Estimated by a model fitted to DFT

- α-Al2O3, Ga_Al substitutional defect directly beside Li at a site normally held by Al: ML-estimated HSE06 (remark: shallow levels aren't counted) energy of the 0/-1 transition above the valence band top 1.19 eV
- monoclinic HfO2, Sn_Hf-H_i pair: estimated HSE06 (remark: shallow levels aren't counted) location of ε(+1/-1) above the valence band edge 3.9 eV
- monoclinic ZrO2, substitutional S on the O site paired with La at a site normally held by Zr at nearest-neighbour distance: ML-estimated HSE06 (remark: shallow levels aren't counted) thermodynamic +3/+1 level above the valence band 1.6 eV
- 4H-SiC, F on the C sublattice immediately neighbouring a single Cl atom replacing Si: ML-estimated HSE06 (remark: shallow levels aren't counted) +4/+3 level relative to the VBM 0.32 eV
- hexagonal BN, 1NN complex of one Mn atom in place of a host B atom with a single In atom replacing B: ML-estimated HSE06 (remark: shallow levels aren't counted) ε(+1/0) above the valence band maximum 1.59 eV
- wurtzite AlN (P63mc), Mn_Al substitutional defect paired with Li on the Al sublattice at nearest-neighbour distance: ML-predicted HSE06 (remark: shallow levels aren't counted) (+2/+1) level measured from the valence band maximum 0.15 eV
- crystalline InGaZnO4, with Ga and Zn ordered in rows, first-neighbour pair formed by Fe on the Ga sublattice and the Si-on-O substitution: surrogate HSE06 (remark: shallow levels aren't counted) 0/-1 charge-state transition energy above the VBM 2.47 eV
- diamond cubic Si (Fd-3m), nearest-neighbor pair of a manganese atom at an interstitial site and selenium in place of one silicon atom: ML-estimated HSE06 (remark: shallow levels aren't counted) (+1/0) level measured from the valence band maximum 1.05 eV
- diamond, Cr substituting for C immediately neighbouring a single As atom replacing C: surrogate HSE06 (remark: shallow levels aren't counted) thermodynamic charge transition level (0/-1) from the valence band 3.98 eV
- wurtzite ZnO, C_O-Ga_Zn complex: surrogate HSE06 (remark: shallow levels aren't counted) transition level above valence band (+1/0) 1.21 eV
- beta-Ga2O3, Mo-for-Ga substitution complexed with a vanadium interstitial: ML-estimated DFT-HSE06 (remark: shallow levels aren't counted) double donor level (+2/+1) above E_v 3.05 eV
- zinc-blende SiGe, B on Si's site next to Sc on Ge's site, an ordered alloy: estimated HSE06 (remark: shallow levels aren't counted) -1/-2 ionization level above the VBM 0.35 eV